Estimated by a model fitted to DFT

monoclinic HfO2 (P21/c), As_{Hf}–C_{O} pair
functional: ML-estimated HSE06
binding energy (positive if they attract) (Fermi level at mid-gap): 2.74 eV

4H-SiC (P63mc), As_{Si}–Pd_{C} pair
functional: ML-HSE06
binding energy (positive if they attract) (As_Si(+1) + Pd_C(0) → As_Si–Pd_C(+1)): 0.61 eV